MgZrAgAu in #216 | ML-r²SCAN | shear modulus μ 37.0 GPa
Na3Au5S4 in R-3m | ML-HSEsol | predicted band gap 2.62 eV
bismuth oxychloride (BiOCl) in #129, Ni substituting for Bi | ML-DD-RSH-CAM (remark: further charges may be stable) | transition level ε(-1/0) measured from the VBM 0.77 eV
CaTaO3 in #221 | ML-PBEsol | predicted band gap 0.00 eV
Ba7H12I2 in P-6 | ML-HSE06 | predicted band gap 4.24 eV
amorphous Al74Y26 oxide | ML-r²SCAN (remark: a learned potential made the glass) | formation energy per atom -3.30 eV/atom
PdGeO3 in #51, neutral O vacancy, under oxygen-rich conditions | ML-r2SCAN+rVV10 | ΔE_f 3.16 eV
MnIr14Ge in P4/mmm, (101) surface | ML-r²SCAN | ΔE_ads(CO) at the r²SCAN level -2.38 eV